Estimates, from a fitted model

# ML-estimated band gap [eV]
Na2SnSb2S6 is 1.7
AsSeBr is 2.0
Na0.9Ag0.1La2TaO6 is 3.9
Zn0.19Ga0.81Sb0.7O0.3 is 0.68
CeLi0.95H0.05SO is 2.4
lithium copper chromium selenide LiCuCr2Se4 is 0.71
Ti2SiAgBiO8 is 3.0
Al3Ge2O8Br is 5.5
Ca0.96Ba0.04FeSeO is 1.8
B0.4In0.6SiO4 is 5.3
titanium lanthanum oxide Ti0.86La0.14O2 is 3.2
ErIrW2O9 is 2.1
potassium hafnium copper sulfide K3Hf2Cu3S7 (Pbcn, orthorhombic) is 1.9
iron zirconium aluminum selenide Fe0.17Zr0.3Al0.7Se2 is 1.2
beryllium zinc telluride BeZnTe2 is 2.7
Ge0.35Ga0.64Ag0.17Cu0.51S2 is 2.4
InAgGeSe4 is 1.7
Zn2TeS is 2.5
germanium monoxide is 2.0
SrMnRhO6 is 0.49
KAgV2O6 is 2.1
Mg(PrO3)2 is 3.4
Ba0.99Sn0.01CdS2 is 2.8
Cs2AgBiI3.46Br2.54 is 2.1
PrV2InO8 is 2.8
cesium magnesium phosphide CsMg4P3 is 2.0
tantalum zinc oxide Ta2Zn7O12 is 3.7
Ag2NI4 (I-42m, tetragonal) is 1.6
manganese chromium selenide MnCr2Se4 (Fd-3m, cubic) is 1.2
BaNa4(BO3)2 is 4.9
dysprosium indium copper sulfide Dy3InCuS7 is 2.2
Ba2ZnAg2(SeO)2 is 1.8